{"compound": "cubic Ti₃AlN (110)/cubic indium monotelluride (100) interface", "method": "ML-r2SCAN+rVV10", "remark": "this method failed a lab check", "work of separation [J/m²]": 2.90}
{"compound": "rhombohedral Pt₃Te₄ (0001)/hexagonal zinc oxide (101̄0) interface", "method": "ML-r2SCAN+rVV10", "remark": "this method failed a lab check", "work of separation [J/m²]": 0.62}
{"compound": "P63/mmc V2AlC(10-10) on P42/mnm MgF2(100)", "method": "ML-r2SCAN+rVV10", "remark": "this method failed a lab check", "work of separation [J/m²]": 0.45}
{"compound": "Fm-3m Co2MnSi(110) on Aem2 Ta3S2(010), fit 2", "method": "ML-r2SCAN+rVV10", "remark": "this method failed a lab check", "work of separation [J/m²]": 1.17}